Output of a DFT surrogate for possibly hypothetical materials (not simulated directly).

We ran ML-r²SCAN with HSE06 band edges on Fe substituting for Ti in titanite (CaTiSiO5) in C2/c (remark: further charges may be stable) and found that its transition level ε(0/+1) measured from the VBM is 1.47 eV.
When NbAl2CoRh2 in Pmm2 is calculated with ML-r2SCAN meta-GGA, the intraband plasma frequency is 2.83 eV.
We ran ML-r2SCAN meta-GGA on Rb2NaHoF6 in I4/m and found that its electronic contribution to the dielectric constant is 2.04.
When Bi4AcCa3O12 in C2/m is calculated with ML-HSE06 hybrid DFT, the predicted bandgap is 0.00 eV.
We ran ML-HSE06 hybrid DFT on Li3YN2 in I-42d and found that its predicted bandgap is 3.13 eV.
When PtCoO2 deposited on InGaP2(001) is calculated with ML-r2SCAN meta-GGA, the interfacial energy per unit area (γ_int) is -1.84 J/m^2.
We ran ML-r²SCAN with HSE06 band edges on C substituting for As in ZnGa2GeAs4 in I-42m (in the growth that favours it most) (remark: further charges may be stable) and found that its E_form (EF at midgap) is 2.00 eV.
When PtCrTaO6 in P23 is calculated with ML-r²SCAN+U, the hole eff. mass is 7.4 m0.
We ran ML-HSE06 hybrid DFT on Sr2Mg3O5 in Cmcm and found that its electronic contribution to the dielectric constant is 3.21.
We ran ML-HSE06 hybrid DFT on F on O's site in KYP4O12 in P21 (remark: further charges may be stable) and found that its transition level ε(0/+1) measured from the VBM is 4.69 eV.
We ran ML-r2SCAN meta-GGA on a solid solution of hydrogen in tantalum at a temperature of 700 K and found that its GB segregation free energy is -0.60 eV.
When RbIn(SeO4)2 in R-3 is calculated with ML-r2SCAN meta-GGA, the electronic contribution to the dielectric constant is 2.73.
When HfFeRhIn in F-43m is calculated with ML-r2SCAN meta-GGA, the intraband plasma frequency is 2.11 eV.
When CaRuPCl in P4/nmm is calculated with ML-r2SCAN meta-GGA, the modulus of elasticity in shear is 38.7 GPa.
When ordered Hf0.5Zr1.5WRe3(11-20) in P3m1 is calculated with ML-r2SCAN meta-GGA, the E_surf is 3.02 J/m^2.
We ran ML-DD-RSH-CAM with spin-orbit coupling on MgAl2SiN4 in Pc and found that its predicted bandgap is 6.57 eV.
We ran ML-r2SCAN meta-GGA on CaTh(PO4)2 in I-4m2 and found that its predicted bandgap is 5.69 eV.
When a pair of Ca_Sn and Sn_Ca antisite defects in ordered Ba0.5Ca0.5SnTeO6 in P21 (charge: 0) is calculated with ML-r2SCAN meta-GGA, the energy cost of swapping two nearby atoms is 2.35 eV.
When GaSb covered by a-Sc0.6Zr0.4O1.7 is calculated with ML-r²SCAN with hybrid band edges (remark: a learned potential made the glass; this method failed a lab check), the conduction-band offset ΔEc (insulator minus the semiconductor) is 2.04 eV.
We ran ML-r²SCAN+rVV10 on Cs3Sr2Br5F2 in I4/mmm and found that its hole eff. mass is 4.8 m0.
We ran ML-r²SCAN+rVV10 on amorphous Hf87Nb13 oxide (remark: a learned potential made the glass) and found that its Young's modulus of elasticity is 142 GPa.
We ran ML-r2SCAN meta-GGA on Zn3ScAlO6 in R3m (remark: without LO-TO splitting) and found that its maximum zone-center phonon frequency (no LO-TO splitting) is 704 cm⁻¹.
We ran ML-r²SCAN with HSE06 band edges on Al on Mg's site in MgS in R3m (in the growth that favours it most) (remark: further charges may be stable) and found that its E_form (EF at midgap) is -0.59 eV.
We ran ML-HSE06 + SOC on the InGaP (In content 93.75%)/InAsP (P content 87.5%) heterojunction, pseudomorphic on GaAs(001) (remark: this method failed a lab check) and found that its conduction band offset ΔEc (positive if lower in the first layer) is -0.06 eV.
We ran ML-r2SCAN meta-GGA on ScTa9MoB(01-12) in P3c1 and found that its E_surf is 2.61 J/m^2.
We ran ML-HSE06 + SOC on the InGaAs (In content 93.75%)/AlAsSb (Sb content 56.25%) heterojunction, pseudomorphic on InP0.875Sb0.125(001) (remark: this method failed a lab check) and found that its conduction band offset ΔEc (positive if lower in the first layer) is 1.12 eV.
When ZrNi2Si2 deposited on GaP(001) is calculated with ML-r2SCAN meta-GGA, the interfacial energy per unit area (γ_int) is 0.86 J/m^2.
When a pair of Ag_Sr and Sr_Ag antisite defects in SrAg2 in P6/mmm (charge: 0) is calculated with ML-r2SCAN meta-GGA, the energy cost of swapping two nearby atoms is 2.95 eV.
We ran ML-HSE06 on a learned potential's paths on Mg diffusion via vacancies in YMg7CdAuSe10 in F-43m (ion charge: 2, path: the easiest) and found that its migration barrier Em is 0.83 eV.
When Zn(0001) bonded to MgTiO3(10−14) is calculated with ML-r²SCAN+rVV10 with HSE06 band edges, the Schottky barrier height for electrons is 0.90 eV.
When Y7InN7(113) in P4/mmm is calculated with ML-DFT (PBEsol), the E_surf is 1.11 J/m^2.
We ran ML-r2SCAN meta-GGA on Li5AlV2N6(20-1) in C2/m and found that its VBM depth below vacuum is 4.11 eV.